bilayer TaTe2Cl2 / ML-r²SCAN+rVV10 (remark: this method failed a lab check) / W_sep 0.250 J/m²